# Machine-learning estimates (not simulated directly)

Mo₃As₂ (Pnma) | ML-r2SCAN meta-GGA | reflectivity at 450 nm: 50.5 %
MgV₂Pd₉ (P4/mmm) | ML-r2SCAN meta-GGA | reflectivity at 450 nm: 61.8 %
AuGa4Se7 (Pmn21) | ML-r2SCAN+rVV10 | reflectivity at 450 nm: 25.3 %
Ti4Ni5Ga (P4/mmm) | ML-r2SCAN meta-GGA | reflectivity at 450 nm: 49.2 %
Er (Fm-3m) | ML-r2SCAN meta-GGA | reflectivity at 450 nm: 52.5 %
V₂CrRu₂O₉ (R3) | ML-r2SCAN+U | reflectivity at 450 nm: 26.0 %
Y₄HfTaPt₁₈ (P3) | ML-r2SCAN meta-GGA | reflectivity at 450 nm: 58.2 %
LaIrMn2 (Cmcm) | ML-r2SCAN meta-GGA | reflectivity at 450 nm: 48.3 %
ordered Hf₀.₂₅Zr₀.₇₅CrSn₂ (Amm2) | ML-r2SCAN meta-GGA | reflectivity at 450 nm: 48.9 %
CaRuTe4 (Cmmm) | ML-r2SCAN meta-GGA | reflectivity at 450 nm: 42.0 %
La₄Pd₃Bi₈ (P-4m2) | ML-r2SCAN+rVV10 | reflectivity at 450 nm: 42.3 %
Ni₂Pd₉Zn (P4/mmm) | ML-r2SCAN meta-GGA | reflectivity at 450 nm: 63.6 %